Li2CuVS4 (space group No. 121) by ML-r2SCAN meta-GGA => estimated E_gap 0.94 eV